Estimated by a model fitted to DFT

Task: estimate the ML-estimated hybrid DFT (HSE06) result for C_Ti–Y_Sr in antiferrodistortive strontium titanium trioxide.
Answer: pair binding energy (neutral pair from neutral constituents, positive = bound) 0.05 eV

Q: What does ML-predicted DFT (r2SCAN) give for V_C-mediated Cu_C diffusion in 3C-carborundum (space group F-43m, #216) (charge state +1)?
A: The migration barrier is 4.72 eV.